Approximate values from a learned model for possibly hypothetical materials (not simulated directly)

We ran ML-r2SCAN on orthorhombic Si2Ni5Sn2 [Pmn21, no. 31] and found that its largest site-resolved magnetic moment is 0.185 μB.